- Ca2IrO4 in I4_1/acd, neutral missing Ca atom (v_Ca), in the calcium-rich limit: ML-r²SCAN defect formation enthalpy ΔHf 6.25 eV
- Ag2CdSiTe3Se in Cm, neutral missing Te atom (v_Te), in the tellurium-rich limit: ML-r²SCAN+rVV10 defect formation enthalpy ΔHf 1.74 eV
- TlGaTe2 in I4/mcm, neutral missing Tl atom (v_Tl), in the thallium-rich limit: ML-r²SCAN+rVV10 defect formation enthalpy ΔHf 0.99 eV
- Fe2Co2Ge in R-3m, neutral missing Ge atom (v_Ge), in the germanium-rich limit: ML-r²SCAN defect formation enthalpy ΔHf 2.02 eV
- Li2NiIn in F-43m, neutral missing Ni atom (v_Ni), in the nickel-rich limit: ML-r²SCAN defect formation enthalpy ΔHf 0.25 eV
- Nb6Si2O11 in Pbcm, neutral O vacancy, O-rich: ML-r²SCAN defect formation enthalpy ΔHf 5.29 eV
- CaCu2S2 in Pnma, neutral missing S atom (v_S), in the sulfur-rich limit: ML-r²SCAN+rVV10 defect formation enthalpy ΔHf 3.08 eV
- RuSr2 in I4/mcm, neutral Sr vacancy, Sr-rich: ML-r²SCAN defect formation enthalpy ΔHf 1.56 eV
- TiCu4Zn in F-43m, neutral missing Ti atom (v_Ti), in the titanium-rich limit: ML-r²SCAN defect formation enthalpy ΔHf 2.16 eV
- Ti2Co3PbC4 in Pmmm, neutral C vacancy, C-rich: ML-r²SCAN defect formation enthalpy ΔHf 0.44 eV
- Fe2Ru2O7 in Fd-3m, neutral missing O atom (v_O), in the oxygen-rich limit: ML-r²SCAN defect formation enthalpy ΔHf 2.62 eV
- CaNiP2O7 in P2_1/c, neutral missing O atom (v_O), in the oxygen-rich limit: ML-r²SCAN defect formation enthalpy ΔHf 4.51 eV